# Surrogate-model predictions for materials that may not exist

formula & space group & method & hole mass [m_e] \\
\hline
C5H12Br2O & C2/c & ML-r²SCAN+rVV10 & 7.1 \\
Sc2MgS4 & Pnma & ML-r²SCAN+rVV10 & 0.85 \\
K2N3O2 & C2/c & ML-r2SCAN & 10.7 \\
MnTl2Cl4 & Pbam & ML-r²SCAN+U+rVV10 & 1.46 \\
Mn3Cr2F8 & C2/m & ML-r²SCAN+U+rVV10 & 10.6 \\
C9H9FeNO2S & P-1 & ML-r²SCAN+rVV10 & 21.2 \\
Ba8AgP5 & P21/m & ML-r²SCAN+rVV10 & 1.69 \\
BaMgNiF6 & P3 & ML-r²SCAN+U & 30.1 \\
Al2V2O7 & C2/c & ML-r²SCAN+U & 4.6 \\
Lu2Zr3S9 & P1 & ML-r²SCAN+rVV10 & 0.94 \\
Li4CaTl4Si3O15 & P21/m & ML-r2SCAN & 3.4 \\
C12H14N2S6 & P-1 & ML-r²SCAN+rVV10 & 4.4 \\